* Cs4Th5O12 (P-3m1, No. 164), temperature: 300 K: ML-r²SCAN kL (no isotope scattering) 3.2 W/mK
* SrPtUO6 (P1), at 300 K: ML-r²SCAN kL (no isotope scattering) 5.1 W/mK
* CdAsP3 (I-42m, No. 121), temperature: 300 K: ML-r2SCAN+rVV10 kL (no isotope scattering) 3.8 W/mK
* Bi2ZnMnO6 (P2_1/c, No. 14), temperature: 300 K: ML-r2SCAN+U kL (no isotope scattering) 1.99 W/mK
* Sm3Cr3Si7S13 (Pnma), at 300 K: ML-r²SCAN kL (no isotope scattering) 1.80 W/mK
* ordered K0.5Rb0.5Te4 (P2_1/c, No. 14): ML-r²SCAN average lattice thermal conductivity κL at 300 K without isotope scattering (Boltzmann transport equation, r2SCAN) 0.299 W/mK
* PtSe2O5 (C2/c, No. 15), temperature: 300 K: ML-r2SCAN+rVV10 kL (no isotope scattering) 3.6 W/mK
* Mg7Be8InS16 (P1), temperature: 300: ML-r²SCAN average lattice thermal conductivity κL at 300 K without isotope scattering (Boltzmann transport equation, r2SCAN) 7.5 W/mK
* Zn2Ag4SnGeSe8 (P21/m): ML-r²SCAN average lattice thermal conductivity κL at 300 K without isotope scattering (Boltzmann transport equation, r2SCAN) 0.44 W/mK
* Sr3AlP3 (Cmce, No. 64): ML-r²SCAN average lattice thermal conductivity κL at 300 K without isotope scattering (Boltzmann transport equation, r2SCAN) 2.28 W/mK
* NaCrP2O7 (I-4, No. 82), temperature: 300 K: ML-r²SCAN kL (no isotope scattering) 2.34 W/mK
* Ca3Sc7Cr2NiO18 (P-1, No. 2), temperature: 300 K: ML-r2SCAN+U kL (no isotope scattering) 5.8 W/mK
* KBaYWO6 (F-43m, No. 216): ML-r²SCAN average lattice thermal conductivity κL at 300 K without isotope scattering (Boltzmann transport equation, r2SCAN) 3.5 W/mK
* KY2CuS4 (Cmcm, No. 63), temperature: 300 K: ML-r²SCAN kL (no isotope scattering) 3.16 W/mK
* KLaTe4 (P4/nbm, No. 125), temperature: 300 K: ML-r2SCAN+rVV10 kL (no isotope scattering) 1.28 W/mK
* NaTl4SbP2S8 (Pmc21), at 300 K: ML-r2SCAN+rVV10 kL (no isotope scattering) 0.33 W/mK
* CdGa2SiP4 (I-42m), at 300 K: ML-r2SCAN+rVV10 kL (no isotope scattering) 23.5 W/mK
* DyMoO4F (P2_1/c, No. 14), temperature: 300 K: ML-r²SCAN kL (no isotope scattering) 2.43 W/mK
* MnZnF4 (P21/c), at 300 K: ML-r2SCAN+U kL (no isotope scattering) 4.8 W/mK
* PdSn2O6 (P42/mnm), temperature: 300: ML-r²SCAN average lattice thermal conductivity κL at 300 K without isotope scattering (Boltzmann transport equation, r2SCAN) 35 W/mK
* Pb2GeF8 (C2/m, No. 12), temperature: 300 K: ML-r²SCAN kL (no isotope scattering) 0.99 W/mK
* K2Cu2HfSe4 (C2/m, No. 12), temperature: 300: ML-r2SCAN+rVV10 average lattice thermal conductivity κL at 300 K without isotope scattering (Boltzmann transport equation, r2SCAN) 1.39 W/mK
* LiBeSb (F-43m, No. 216), temperature: 300 K: ML-r2SCAN+rVV10 kL (no isotope scattering) 20.3 W/mK
* ordered MgTe0.5S0.5 (P-42_1m, No. 113), temperature: 300 K: ML-r2SCAN+rVV10 kL (no isotope scattering) 8.5 W/mK
* Zn3Cr3O4F8 (C2, No. 5), temperature: 300 K: ML-r2SCAN+U kL (no isotope scattering) 6.2 W/mK
* Ge2SiS6 (Fdd2, No. 43), temperature: 300: ML-r2SCAN+rVV10 average lattice thermal conductivity κL at 300 K without isotope scattering (Boltzmann transport equation, r2SCAN) 1.06 W/mK
* CaTa2O6 (P-1, No. 2): ML-r²SCAN average lattice thermal conductivity κL at 300 K without isotope scattering (Boltzmann transport equation, r2SCAN) 5.5 W/mK
* Sr3BiO3Cl3 (P2_1/c, No. 14), temperature: 300: ML-r²SCAN average lattice thermal conductivity κL at 300 K without isotope scattering (Boltzmann transport equation, r2SCAN) 1.04 W/mK
* Cs3InSb2 (Immm, No. 71), temperature: 300: ML-r2SCAN+rVV10 average lattice thermal conductivity κL at 300 K without isotope scattering (Boltzmann transport equation, r2SCAN) 0.34 W/mK
* Ba2Sr2CaMgSi4O14 (P-1): ML-r2SCAN+rVV10 average lattice thermal conductivity κL at 300 K without isotope scattering (Boltzmann transport equation, r2SCAN) 2.27 W/mK
* RbYSi2O7 (P2_1/c, No. 14), temperature: 300 K: ML-r²SCAN kL (no isotope scattering) 1.75 W/mK
* Rb2Ag2ZrS4 (C222, No. 21), temperature: 300 K: ML-r2SCAN+rVV10 kL (no isotope scattering) 0.70 W/mK